Estimated by a model fitted to DFT

| Crystal | Theory | Remark | Result |
|---|---|---|---|
| Sb(0001) in contact with zircon-structured YVO$_{4}$(100) | ML-estimated r²SCAN+rVV10 | this method failed a lab check: a work of adhesion's change between two substrates | separation work 0.36 J/m^2 |
| BaMoO$_{3}$(110) (Pm$\bar{3}$m) covered by Nb$_{2}$AlC(0001) (P6$_{3}$/mmc) | ML-estimated r²SCAN+rVV10 | - | ideal work of separation (W$_{sep}$) 2.77 J/m^2 |
| TlCl(100) (Pm$\bar{3}$m) covered by Pd$_{4}$Se(001) (P$\bar{4}$2$_{1}$c) | ML-estimated r²SCAN+rVV10 | this method failed a lab check: work of separation | ideal work of separation (W$_{sep}$) 1.24 J/m^2 |
| P4/nmm AcOBr(001) on I4/mmm Sr2TiO4(001) | ML-estimated r²SCAN+rVV10 | - | ideal work of separation (W$_{sep}$) 0.16 J/m^2 |
| P-62m Pt2Ge(10-11) on Fm-3m ZrC(100) | ML-estimated r²SCAN+rVV10 | - | ideal work of separation (W$_{sep}$) 3.04 J/m^2 |
| Dy(0001) (P6$_{3}$/mmc) covered by VRh$_{3}$(100) (Pm$\bar{3}$m) | ML-estimated r²SCAN+rVV10 | - | ideal work of separation (W$_{sep}$) 4.27 J/m^2 |
| Fm-3m Ir2P(111) on C2/c BiVO4(11-1) | ML-estimated r²SCAN+rVV10 | this method failed a lab check: work of separation | ideal work of separation (W$_{sep}$) 1.04 J/m^2 |
| I4/mcm Ir3Si(001) on Pnna GeAsSe(001) | ML-estimated r²SCAN+rVV10 | this method failed a lab check: work of separation | ideal work of separation (W$_{sep}$) 2.07 J/m^2 |
| Y$_{2}$C(10$\bar{1}$4) (R$\bar{3}$m) covered by TaN(100) (Fm$\bar{3}$m) | ML-estimated r²SCAN+rVV10 | - | ideal work of separation (W$_{sep}$) 2.41 J/m^2 |
| Ni$_{3}$Sn$_{4}$(001) (C2/m) covered by ErMg(100) (Pm$\bar{3}$m) | ML-estimated r²SCAN+rVV10 | - | ideal work of separation (W$_{sep}$) 2.78 J/m^2 |
| BAs(111)A (F$\bar{4}$3m) covered by HfB$_{2}$(10$\bar{1}$1) (P6/mmm) | ML-estimated r²SCAN+rVV10 | this method failed a lab check: work of separation | ideal work of separation (W$_{sep}$) 2.71 J/m^2 |
| CaCO$_{3}$(0001) (R$\bar{3}$c) covered by Ca(111) (Fm$\bar{3}$m) | ML-estimated r²SCAN+rVV10 | this method failed a lab check: work of separation | ideal work of separation (W$_{sep}$) 0.88 J/m^2 |
| Mo(110) (Im$\bar{3}$m) covered by YSi$_{2}$(10$\bar{1}$1) (P6/mmm) | ML-estimated r²SCAN+rVV10 | - | ideal work of separation (W$_{sep}$) 3.7 J/m^2 |
| Pm-3m MgPd(110) on P6/mmm SrPd5(11-21) | ML-estimated r²SCAN+rVV10 | - | ideal work of separation (W$_{sep}$) 2.59 J/m^2 |
| Ca$_{3}$SiO(001) (Pnma) covered by MoSi$_{2}$(001) (I4/mmm) | ML-estimated r²SCAN+rVV10 | this method failed a lab check: work of separation | ideal work of separation (W$_{sep}$) 1.51 J/m^2 |
| Pm-3m HoRh(110) on Pmmn Cu3Sn(100) | ML-estimated r²SCAN+rVV10 | - | ideal work of separation (W$_{sep}$) 2.62 J/m^2 |
| Ni(001) in contact with Si-terminated caesium chloride-structured RuSi(111) | ML-estimated r²SCAN+rVV10 | this method has passed no lab check, and failed one on pairs that react | separation work 4.21 J/m^2 |
| Ca$_{3}$AsN(100) (Pnma) covered by NbIr(100) (P4/mmm) | ML-estimated r²SCAN+rVV10 | this method failed a lab check: work of separation | ideal work of separation (W$_{sep}$) 2.47 J/m^2 |
| K(110) (Im$\bar{3}$m) covered by AuSn$_{4}$(001) (Ccce) | ML-estimated r²SCAN+rVV10 | - | ideal work of separation (W$_{sep}$) 1.05 J/m^2 |
| RbN$_{3}$(100) (I4/mcm) covered by ZrO$_{2}$(111) (Fm$\bar{3}$m) | ML-estimated r²SCAN+rVV10 | - | ideal work of separation (W$_{sep}$) 0.58 J/m^2 |
| C(0001) (P6$_{3}$/mmc) covered by Nb$_{4}$AlC$_{3}$(0001) (P6$_{3}$/mmc) | ML-estimated r²SCAN+rVV10 | - | ideal work of separation (W$_{sep}$) 1.21 J/m^2 |
| TaB$_{2}$(10$\bar{1}$1) (P6/mmm) covered by NdHg(100) (Pm$\bar{3}$m) | ML-estimated r²SCAN+rVV10 | - | ideal work of separation (W$_{sep}$) 2.7 J/m^2 |
| CuInO$_{2}$(11$\bar{2}$0) (R$\bar{3}$m) covered by Ir(111) (Fm$\bar{3}$m) | ML-estimated r²SCAN+rVV10 | this method failed a lab check: work of separation | ideal work of separation (W$_{sep}$) 1.79 J/m^2 |
| Hf(10$\bar{1}$0) (P6$_{3}$/mmc) covered by In(101) (I4/mmm) | ML-estimated r²SCAN+rVV10 | - | ideal work of separation (W$_{sep}$) 2.58 J/m^2 |